Calculated results with some random noise added

At the approximate HSE06 level, a complex of an Al vacancy and substitutional O on the N site in aluminium nitride (remark: v_Al can rearrange into a lower defect) shows a binding energy for (O_N-V_Al)^+1 from O_N^+1 + V_Al^0 (isolated defects minus complex) of 1.26 eV.
According to approximate r2SCAN, migration of the S interstitial in ordered ferroelectric Hf0.5Zr0.5O2 (+2 charge state) has a migration energy barrier along the [1 0 0] direction of 1.5 eV.
According to approximate HSE06, interstitial H next to interstitial N in monoclinic HfO2 [P21/c] (remark: H_i–N_i can rearrange into a lower defect; N_i can rearrange into a lower defect) has a binding energy for (H_i-N_i)^+2 from H_i^+1 + N_i^+1 (isolated defects minus complex) of 0.34 eV.
At the approximate HSE06 level, a complex of substitutional Hf on the Al site and substitutional C on the O site in α-aluminum(III) oxide [R-3c] (remark: C_O–Hf_Al(+7) may not be converged; the host may rearrange around C_O–Hf_Al(+7); C_O(+6) may not be converged) shows a binding energy for (C_O-Hf_Al)^+7 from C_O^+6 + Hf_Al^+1 (isolated defects minus complex) of -1.39 eV.
According to approximate HSE06, a complex of a F interstitial defect and substitutional Nb on the Zr site in monoclinic zirconium(IV) oxide (remark: Nb_Zr–F_i can rearrange into a lower defect; the host may rearrange around F_i(0); F_i can rearrange into a lower defect) has a binding energy for (Nb_Zr-F_i)^+1 from Nb_Zr^+1 + F_i^0 (isolated defects minus complex) of 0 eV.
According to approximate HSE06, a complex of a H interstitial defect and a substitutional C dopant in germanium has a binding energy for (C_Ge-H_i)^0 from C_Ge^0 + H_i^0 (isolated defects minus complex) of 1.12 eV.
At the approximate r2SCAN level, migration of the Ni interstitial in bixbyite diindium trioxide (+2 charge state, unpaired electrons: 2) shows an energy barrier for three-dimensional migration of 1.27 eV.
According to approximate HSE06, As on Si's site next to Sn on Si's site in diamond cubic Si [Fd-3m] has a binding energy for (As_Si-Sn_Si)^+1 from As_Si^+1 + Sn_Si^0 (isolated defects minus complex) of 0.41 eV.
At the approximate HSE06 level, a complex of the C self-interstitial and substitutional P on the C site in 4H-carborundum shows a binding energy for (P_C-C_i)^+1 from P_C^+1 + C_i^0 (isolated defects minus complex) of -0.1 eV.
According to approximate r2SCAN, migration of the Sb interstitial in β-gallium sesquioxide (+5 charge state) (remark: r2SCAN's barrier changed by +0.42 eV from the smaller supercell to the larger, so it may not be converged in the cell's size; In r2SCAN a form with the displaced host atom further from the guest, or the host further rearranged, lies up to 0.7 eV below the lowest compact form; The r2SCAN search in 90 sites also met a path whose top is at only about 1.3 eV) has a migration energy barrier along the [0 0 1] direction of 2.08 eV.
According to approximate HSE06, F on O's site next to F on O's site in alpha-quartz SiO2 [P3221] has a binding energy for n-type limit, EF = Ec (isolated defects minus complex) of -0.81 eV.
At the approximate HSE06 level, a complex of substitutional N on the O site and substitutional B on the Si site in tetragonal hafnium(IV) silicate [I4_1/amd] (remark: B_Si–N_O(+1) has rearranged away from the named sites) shows a binding energy for (B_Si-N_O)^+1 from B_Si^0 + N_O^+1 (isolated defects minus complex) of 3.17 eV.
At the approximate HSE06 level, substitutional N on the O site in α-quartz germanium(IV) oxide [P3_121] shows a transition level ε(0/-1) measured down from the CBM of 2.21 eV.
According to approximate HSE06, a complex of substitutional N on the As site and substitutional N on the As site in gallium monoarsenide has a binding energy for neutral pair from neutral constituents (isolated defects minus complex) of -0.14 eV.
At the approximate HSE06 level, B on Si's site next to interstitial O in β-Si3N4 [P63/m] (remark: B_Si–O_i(+1) can rearrange into a lower defect; B_Si–O_i(0) can rearrange into a lower defect; B_Si–O_i can rearrange into a lower defect) shows a transition level ε(+1/0) measured from the VBM of 0.42 eV.
According to approximate HSE06, a complex of a H interstitial defect and substitutional Cd on the Ga site in gallium mononitride has a binding energy for neutral pair from neutral constituents (isolated defects minus complex) of 4.04 eV.
At the approximate HSE06 level, Si on La's site next to a vacancy of O in hexagonal La2O3 [P-3m1] shows a transition level ε(-1/-2) measured from the VBM of 4.57 eV.
At the approximate HSE06 level, Mg on In's site next to a vacancy of In in zinc-blende InP [F-43m] (remark: Mg_In–v_In(0) can rearrange into a lower defect; the host may rearrange around Mg_In–v_In(0); Mg_In–v_In can rearrange into a lower defect; v_In(0) can rearrange into a lower defect; the host may rearrange around v_In(0); v_In can rearrange into a lower defect) shows a binding energy for neutral pair from neutral constituents (isolated defects minus complex) of 1.79 eV.
According to approximate HSE06, a complex of a Ga vacancy and substitutional N on the P site in gallium monophosphide (remark: N_P–v_Ga can rearrange into a lower defect; v_Ga can rearrange into a lower defect) has a binding energy for (N_P-V_Ga)^-1 from N_P^0 + V_Ga^-1 (isolated defects minus complex) of 0.41 eV.